Surrogate-model predictions

orthorhombic Ru5Si3 (010) deposited on rhombohedral LaAlO3 (01-12)
functional: surrogate r²SCAN+rVV10
remark: this method failed a lab check: work of separation
separation work: 1.49 J/m²

cubic NiAl (110) deposited on tetragonal ZrH2 (112)
functional: surrogate r²SCAN+rVV10
separation work: 2.36 J/m²

rhombohedral NaErS2 (0001) deposited on cubic SrCl2 (110)
functional: surrogate r²SCAN+rVV10
separation work: 0.52 J/m²

tetragonal Ta2Si (112) deposited on L10 NbIr (100)
functional: surrogate r²SCAN+rVV10
separation work: 5.24 J/m²

R-3m Bi4Se3(0001) on P63mc MoN(10-11)
functional: surrogate r²SCAN+rVV10
separation work: 1.54 J/m²

hexagonal Ho (10-10) deposited on bcc W (111)
functional: surrogate r²SCAN+rVV10
separation work: 3.96 J/m²

hexagonal Co (0001) deposited on tetragonal SrCu2O2 (100)
functional: surrogate r²SCAN+rVV10
remark: this method failed a lab check: work of separation
separation work: 1.37 J/m²

trigonal Ta2C (0001) deposited on tetragonal SnO (001)
functional: surrogate r²SCAN+rVV10
remark: this method failed a lab check: work of separation
separation work: 1.77 J/m²

orthorhombic BaTiO3 (100) deposited on orthorhombic Zn2SnO4 (001) [spinel (100)]
functional: surrogate r²SCAN+rVV10
separation work: 1.52 J/m²

trigonal HfS2 (0001) deposited on orthorhombic CsS (011)
functional: surrogate r²SCAN+rVV10
separation work: 0.31 J/m²

orthorhombic Pd3B (010) deposited on cubic ZrB12 (110)
functional: surrogate r²SCAN+rVV10
separation work: 3.24 J/m²

Fm-3m LaBi(100) on Fm-3m CrN(100)
functional: surrogate r²SCAN+rVV10
remark: this method failed a lab check: work of separation
separation work: 1 J/m²

rhombohedral Bi2Te2Se (0001) deposited on trigonal Er2O2Se (01-11)
functional: surrogate r²SCAN+rVV10
separation work: 0.29 J/m²

rhombohedral RbLuSe2 (10-14) deposited on trigonal MgBr2 (0001)
functional: surrogate r²SCAN+rVV10
separation work: 0.21 J/m²

P2/c InTaO4(010) on Fd-3m ZnAl2S4(100)
functional: surrogate r²SCAN+rVV10
separation work: 0.95 J/m²

Na (110) on Ta2C (01−12)
functional: surrogate r²SCAN+rVV10
remark: this method has passed no lab check, and failed one on pairs that react
ideal work of separation (W_sep): 1.36 J/m²